Calculated results with some random noise added

At the approximate HSE06 level, Zn migration by the interstitial mechanism in Y2O3 (Ia-3) (bixbyite, charge +2) shows a migration barrier (in all three dimensions) of 0.73 eV.

According to approximate HSE06, S on N's site next to interstitial N in wurtzite GaN has a binding energy of the pair in charge state +1 of -0.65 eV.

At the approximate HSE06 level, Hf on Ge's site next to Hf on Ge's site in α-quartz GeO2 shows a complex binding energy with E_F at the conduction band's bottom of -0.03 eV.

According to approximate HSE06, the Sc_Si-V_Si complex in 4H-SiC (P63mc) (remark: Sc_Si–v_Si(-1) can rearrange into a lower defect; Sc_Si–v_Si(-2) can rearrange into a lower defect; Sc_Si–v_Si can rearrange into a lower defect) has a (-1/-2) level measured from the valence band maximum of 2.03 eV.

At the approximate HSE06 level, C substituting for O paired with Ta in place of one Hf atom in polar orthorhombic HfO2 (remark: some electrons of C_O–Ta_Hf(-5) may be the host's own; C_O–Ta_Hf(-5) may not be converged) shows a -3/-5 charge-state transition energy above the VBM of 6.17 eV.

According to approximate HSE06, N replacing an O atom paired with S on the O site in α-quartz SiO2 has a binding energy (positive if they attract) (between neutral defects) of 0.37 eV.

At the approximate HSE06 level, substitutional Sr on the Hf sublattice paired with an Y atom occupying a Zr site in HfZrO4 (Pc) (an ordered alloy) (remark: the host may rearrange around Sr_Hf–Y_Zr(0); the host may rearrange around Sr_Hf(+1)) shows a binding energy (positive if they attract) (Sr_Hf(+1) + Y_Zr(-1) → Sr_Hf–Y_Zr(0)) of 0.24 eV.

According to approximate HSE06, the Fe_Ga-Li_Ga complex in monoclinic Ga2O3 has a binding energy (positive if they attract) (Fe_Ga(0) + Li_Ga(0) → Fe_Ga–Li_Ga(0)) of 0.55 eV.

According to approximate HSE06, one H atom in an interstitial position and P substituting for S side by side in 2H-MoS2 (P63/mmc) has an equilibrium binding energy at mid-gap of 2.07 eV.

At the approximate HSE06 level, the Mg-on-In substitution adjacent to one Zn atom in place of a host In atom in bixbyite In2O3 (Ia-3) (remark: the host may rearrange around Mg_In–Zn_In(+1); the host may rearrange around Zn_In(+1)) shows a binding energy of the complex formed via Mg_In(0) + Zn_In(+1) → Mg_In–Zn_In(+1) of 2.06 eV.

According to approximate r2SCAN, interstitial Mn diffusion in BN (F-43m) (zinc-blende, charge 0, unpaired electrons: 1) (remark: If the spin changes on the way, to 3 unpaired electrons, the barrier in r2SCAN could be as low as 1.60 eV; If the spin changes on the way, to 3 unpaired electrons, the barrier in HSE06 could be as low as 1.38 eV) has a migration barrier (in all three dimensions) of 1.56 eV.

According to approximate HSE06, the nearest-neighbour pair of a single Sb atom replacing Si and interstitial F in diamond cubic Si has a binding energy (attraction positive) for Sb_Si(+1) + F_i(+1) → Sb_Si–F_i(+2) of -0.44 eV.

According to approximate HSE06, the Mg_Al-N_O complex in α-Al2O3 has a binding energy (positive if they attract) (Mg_Al(-1) + N_O(+1) → Mg_Al–N_O(0)) of 0.65 eV.

At the approximate HSE06 level, the first-neighbour pair formed by an empty O lattice site and Mg on the Zr sublattice in monoclinic ZrO2 shows a transition level above valence band (0/-1) of 4.09 eV.

According to approximate HSE06, Ge on La's site next to interstitial O in hexagonal La2O3 (P-3m1) has a binding energy (positive if they attract) (Ge_La(+1) + O_i(0) → Ge_La–O_i(+1)) of -0.12 eV.

According to approximate HSE06, the nearest-neighbour pair of the Ga monovacancy and Te on the As sublattice in ZB GaAs has a 0/-1 thermodynamic level (from VBM) of 0.16 eV.

According to approximate r2SCAN, interstitially diffusing Br with charge -1 in Y3Al5O12 (Ia-3d) (garnet) (remark: In r2SCAN a form with the displaced host atom further from the guest, or the host further rearranged, lies up to 0.9 eV below the lowest compact form) has an energy barrier for diffusion (excluding formation) (in all three dimensions) of 1.46 eV.

At the approximate HSE06 level, As on B's site next to C on As's site in zinc-blende BAs (remark: As_B–C_As(0) can rearrange into a lower defect; As_B–C_As can rearrange into a lower defect) shows a 0/-1 thermodynamic level (from VBM) of 0.89 eV.

At the approximate HSE06 level, the nearest-neighbour configuration of Al substituting for Ge and a single Al atom replacing Ge in diamond-cubic Ge (Fd-3m) shows an association energy for Al_Ge(-1) + Al_Ge(-1) + h⁺ → Al_Ge–Al_Ge(-1) of -0.44 eV.

According to approximate HSE06, the Si_C-Si_C complex in diamond (C) has a binding energy (positive if they attract) (Si_C(0) + Si_C(0) → Si_C–Si_C(0)) of -2.89 eV.

According to approximate HSE06, a vacancy of Ge next to a vacancy of Ge in zinc-blende SiGe (an ordered alloy) (remark: v_Ge–v_Ge(-1) can rearrange into a lower defect; v_Ge(0) can rearrange into a lower defect; v_Ge(-1) can rearrange into a lower defect) has a pair binding energy at total charge -1 of 1.39 eV.

At the approximate HSE06 level, the H_i-H_i complex in tungstenite (WS2) (P63/mmc) shows a binding energy of the neutral pair of 2.78 eV.

At the approximate HSE06 level, Ga on Mg's site next to a vacancy of Mg in MgO (Fm-3m) shows a reaction energy gain for Ga_Mg(+1) + v_Mg(0) → Ga_Mg–v_Mg(+1) of 0.04 eV.

At the approximate HSE06 level, C on O's site in rutile SnO2 shows a transition level above valence band (+2/-1) of 2.17 eV.

At the approximate r2SCAN level, interstitial Zr with charge +4 in LaAlO3 (rhombohedral) (remark: In r2SCAN a form with the displaced host atom further from the guest, or the host further rearranged, lies up to 0.5 eV below the lowest compact form) shows a migration enthalpy (in all three dimensions) of 2.78 eV.

According to approximate HSE06, the Hf_Si-Mg_Si complex in β-Si3N4 has a fixed-charge binding energy for Hf_Si(0) + Mg_Si(-2) → Hf_Si–Mg_Si(-2) of 0.17 eV.

At the approximate HSE06 level, the F_O-In_Zn complex in zincite (ZnO) shows a binding energy of the neutral pair of -1.11 eV.